Machine-learning estimates, not calculations

Pm-3m MgAu(111) deposited on Pm-3m PrHg(111) was studied in ML-r2SCAN+rVV10, where its work of separation W_sep equals 2.2 J/m2. the interface between In(101) and LaOCl(001) (matlockite type) was studied in ML-r2SCAN+rVV10 (remark: this method failed a lab check: a work of adhesion's change between two substrates), where its work of separation W_sep equals 0.3 J/m2. the interface between Be(0001) and B-ended MoB2(0001) (rhombohedral MoB2 type) was studied in ML-r2SCAN+rVV10 (remark: this method has passed no lab check, and failed one on pairs that react), where its work of separation W_sep equals 2.9 J/m2. Within ML-r2SCAN+rVV10, Im-3m Mo(110) deposited on F-43m ZnS(111)A (remark: this method failed a lab check: work of separation) is found to have a work of separation W_sep of 2 J/m2. Pm-3n V3Sb(100) on P63/mmc NbSe2(0001) was studied in ML-r2SCAN+rVV10, where its work of separation W_sep equals 2 J/m2. Within ML-r2SCAN+rVV10, P4/mmm NbIr(101) deposited on R-3m Bi2Te3(0001) (remark: this method failed a lab check: work of separation) is found to have a work of separation W_sep of 1.5 J/m2. Fm-3m NbN(100) deposited on Fm-3m ScS(100) was studied in ML-r2SCAN+rVV10, where its work of separation W_sep equals 0.9 J/m2. Within ML-r2SCAN+rVV10, P4/mmm K2PtCl4(201) on Fm-3m Cs2PtCl6(100) is found to have a work of separation W_sep of 0.3 J/m2. Pm-3m Ba3SnO(100) deposited on R-3m KNdS2(10-14) was studied in ML-r2SCAN+rVV10 (remark: this method failed a lab check: work of separation), where its work of separation W_sep equals 0.8 J/m2. Within ML-r2SCAN+rVV10, Pm-3m TiTc(111) on Cmc21 K2Se3(110) (remark: this method failed a lab check: work of separation) is found to have a work of separation W_sep of 3.1 J/m2. Within ML-r2SCAN+rVV10, Fm-3m TiC(100) deposited on Pnma YScO3(100) (remark: this method failed a lab check: work of separation) is found to have a work of separation W_sep of 1.8 J/m2. I4_1md TaP(103) deposited on R-3m Bi3Se4(0001) was studied in ML-r2SCAN+rVV10, where its work of separation W_sep equals 0.8 J/m2. Within ML-r2SCAN+rVV10, Pm-3m YPt3(111) on Pmmn Cu3Al(100) is found to have a work of separation W_sep of 3.4 J/m2. Within ML-r2SCAN+rVV10, P6_3/mmc BaNiO3(11-20) deposited on P4_2/mmc PtS(001) is found to have a work of separation W_sep of 0.8 J/m2. Within ML-r2SCAN+rVV10, P4/mmm TiAl(001) deposited on Fm-3m Ba2MgWO6(111) (remark: this method failed a lab check: work of separation) is found to have a work of separation W_sep of 1.7 J/m2. Fd-3m YRh2(111) deposited on Pnma CoB(001) was studied in ML-r2SCAN+rVV10, where its work of separation W_sep equals 4.2 J/m2. Within ML-r2SCAN+rVV10, C2/m Hf2Te(001) deposited on P6/mmm LaGa2(0001) is found to have a work of separation W_sep of 1.5 J/m2. Pm-3m YbIn(100) on Pm-3m Na3OCl(110) was studied in ML-r2SCAN+rVV10 (remark: this method failed a lab check: work of separation), where its work of separation W_sep equals 0.9 J/m2. Within ML-r2SCAN+rVV10, Cmcm Zr3AlN(021) on P312 SrGeTeO6(11-20) (remark: this method failed a lab check: work of separation) is found to have a work of separation W_sep of 4.3 J/m2. Within ML-r2SCAN+rVV10, P4_2/mnm MgF2(110) deposited on F-43m YNiSb(110) is found to have a work of separation W_sep of 1.2 J/m2. Cmcm YGe(001) deposited on Pnma SrZrO3(001) was studied in ML-r2SCAN+rVV10 (remark: this method failed a lab check: work of separation), where its work of separation W_sep equals 1.4 J/m2. Within ML-r2SCAN+rVV10, Pnma CuSbS2(001) deposited on P-3m1 BaMg2Bi2(10-11) is found to have a work of separation W_sep of 0.5 J/m2. Within ML-r2SCAN+rVV10, Pm-3m AuZn(111) deposited on P4_12_12 TeO2(110) (remark: this method failed a lab check: work of separation) is found to have a work of separation W_sep of 1 J/m2. Within ML-r2SCAN+rVV10, P6_3/mmc RhTe(10-11) deposited on R-3m AgScO2(01-12) (remark: this method failed a lab check: work of separation) is found to have a work of separation W_sep of 1 J/m2. Pm-3m CuAu3(110) on P-6m2 ZrTe(10-10) was studied in ML-r2SCAN+rVV10, where its work of separation W_sep equals 1.2 J/m2. C2/m CoGe(110) deposited on R-3c Al2O3(0001) was studied in ML-r2SCAN+rVV10 (remark: this method failed a lab check: work of separation), where its work of separation W_sep equals 1.2 J/m2. Within ML-r2SCAN+rVV10, Pm-3m LaCd(111) deposited on P-3m1 CaMg2N2(0001) (remark: this method failed a lab check: work of separation) is found to have a work of separation W_sep of 1.2 J/m2. Pnma TiSi(210) deposited on Fm-3m Xe(100) was studied in ML-r2SCAN+rVV10 (remark: this method failed a lab check: work of separation), where its work of separation W_sep equals 0.2 J/m2. Within ML-r2SCAN+rVV10, Pmmn Ag3Sn(021) deposited on Fm-3m Ag(111) is found to have a work of separation W_sep of 2 J/m2. P6_3/mmc Cr2AlC(0001) deposited on Pm-3n Nb3Pt(100) was studied in ML-r2SCAN+rVV10, where its work of separation W_sep equals 5 J/m2. the interface between Ni(001) and CaWO4(112) (scheelite type) was studied in ML-r2SCAN+rVV10 (remark: this method failed a lab check: a work of adhesion's change between two substrates), where its work of separation W_sep equals 1.1 J/m2. P4_2/mnm MoO2(101) deposited on I-42d CuInTe2(110) was studied in ML-r2SCAN+rVV10 (remark: this method failed a lab check: work of separation), where its work of separation W_sep equals 0.9 J/m2.